{"compound": "Sc18Si2Ge4B3", "space_group": "#225", "method": "ML-r2SCAN meta-GGA", "negative ratio of transverse to axial strain": 0.226}
{"compound": "RhIn2Au3", "space_group": "#123", "method": "ML-r2SCAN meta-GGA", "negative ratio of transverse to axial strain": 0.423}
{"compound": "La2CsSbS6", "space_group": "#14", "method": "ML-r2SCAN meta-GGA", "negative ratio of transverse to axial strain": 0.312}
{"compound": "Gd2Co7-type Pr2Ni7", "method": "ML-r2SCAN meta-GGA", "negative ratio of transverse to axial strain": 0.327}
{"compound": "La6Be4Al2Cd6O11", "space_group": "#119", "method": "ML-r2SCAN meta-GGA", "negative ratio of transverse to axial strain": 0.284}
{"compound": "La3Eu3Ag2Br15", "space_group": "#164", "method": "ML-r²SCAN+rVV10", "negative ratio of transverse to axial strain": 0.337}
{"compound": "Sr3In2P4", "space_group": "#19", "method": "ML-r2SCAN meta-GGA", "negative ratio of transverse to axial strain": 0.245}
{"compound": "CaCo2GeO", "space_group": "#63", "method": "ML-r2SCAN meta-GGA", "negative ratio of transverse to axial strain": 0.258}